Predictions of a model fitted to DFT for possibly hypothetical materials:

ML-DFT-r2SCAN run on YSbO4 in P21/c, monoclinic finished: total (electronic + ionic) dielectric constant = 14.7
ML-DFT-r2SCAN run on Ba4AsPO in Fm-3m, cubic finished: total (electronic + ionic) dielectric constant = 46.9
ML-PBE0 run on Sr2Rh2O5 in Pbam, orthorhombic finished: total (electronic + ionic) dielectric constant = 15.2
ML-DFT-r2SCAN run on Hf3Sc4SiSO17 in C2/m, monoclinic finished: total (electronic + ionic) dielectric constant = 17.4
ML-DFT-r2SCAN run on CsMoO2(IO3)3 in C2 finished: total (electronic + ionic) dielectric constant = 11.4
ML-r2SCAN+U and HSE06 run on Li5Ta3O10 in P-1, triclinic finished: total (electronic + ionic) dielectric constant = 21.8
ML-DFT-r2SCAN run on Sr2HIO6 in P1 finished: total (electronic + ionic) dielectric constant = 9.8
ML-PBE0 run on SrGa2O(BO3)2 in R32 finished: total (electronic + ionic) dielectric constant = 6.45